Estimated by a model fitted to DFT

We ran estimated HSE06 on C on the Si sublattice paired with a single Sr atom replacing Si at nearest-neighbour distance in β-Si3N4 and found that its fixed-charge binding energy for C_Si(0) + Sr_Si(-2) → C_Si–Sr_Si(-2) is 1.38 eV. When a nitrogen atom at an interstitial site beside a zinc atom occupying a gallium site in β-Ga2O3 is calculated with ML-HSE06, the binding energy (positive if they attract) (Zn_Ga(+1) + N_i(+2) → Zn_Ga–N_i(+3)) is 0.26 eV. When the K-on-Ga substitution with C on the Ga sublattice as its nearest neighbour in wurtzite GaN is calculated with ML-estimated HSE06, the stabilization energy of the pair in C_Ga(+1) + K_Ga(-2) → C_Ga–K_Ga(-1) is 1.95 eV. When Li on Al's site next to Zr on Al's site in α-Al2O3 is calculated with ML-predicted HSE06, the binding energy (positive if they attract) (Li_Al(-1) + Zr_Al(+1) → Li_Al–Zr_Al(0)) is 0.95 eV. We ran ML-HSE06 on a Mn_i interstitial beside substitutional Mg on the B sublattice in c-BN and found that its stabilization energy of the pair in Mg_B(-1) + Mn_i(+1) → Mg_B–Mn_i(0) is 1.54 eV. When the 1NN complex of an interstitial H atom with Zn substituting for Hf in HfZrO4 (Pc) (an ordered alloy) is calculated with estimated HSE06, the binding energy (positive if they attract) (between neutral defects) is 4.97 eV. We ran ML-estimated HSE06 on a Co interstitial paired with a Li_i interstitial in monoclinic HfO2 (P21/c) and found that its binding energy with the Fermi level at mid-gap is -0.07 eV. We ran estimated HSE06 on Ge occupying one Mg site and La on the Mg sublattice on neighbouring sites in rock-salt MgO and found that its defect-pair binding energy for Ge_Mg(-2) + La_Mg(+1) + e⁻ → Ge_Mg–La_Mg(-2) is 1.33 eV. We ran ML-hybrid DFT (HSE06) on vanadium in an interstitial position neighboring lithium in an interstitial position in 2H-AlN and found that its binding energy (positive if bound) for Li_i^1+ + vanadium_i^0 ⇌ (Li_i–vanadium_i)^1+ is 0.55 eV. When a complex of Se in place of one O atom and Zr replacing a La atom in hexagonal La2O3 is calculated with ML-predicted HSE06, the complex binding energy with E_F at the conduction band's bottom is 0.82 eV. When Ta on the C site next to the Si vacancy in 3C-SiC is calculated with surrogate HSE06, the binding energy associated with Ta_C(+1) + v_Si(-1) → Ta_C–v_Si(0) is 4.2 eV. We ran ML-HSE06 on Sn on Zr's site next to Sr on Zr's site in monoclinic ZrO2 (P21/c) and found that its binding energy of the neutral pair is 0.52 eV. When the Be_Ga-Cd_Ga complex in zinc-blende GaP is calculated with estimated HSE06, the pair binding energy for a Fermi level at the valence band's top is -0.29 eV. We ran estimated HSE06 on Y on Ge's site next to interstitial H in tetragonal GeO2 and found that its binding energy (Fermi level at mid-gap) is 0.76 eV. We ran ML-HSE06 on a nearest-neighbor pair of tin on the gallium site and a boron atom occupying an indium site in CuAu-I ordered InGaAs2 (P-4m2) (an ordered alloy) and found that its fixed-charge binding energy (q = +1) is 0.07 eV. When Lu on In's site next to Sn on In's site in zinc-blende InP is calculated with ML-HSE06, the binding energy for Lu_In(0) + Sn_In(+1) → Lu_In–Sn_In(+1) is -0.01 eV.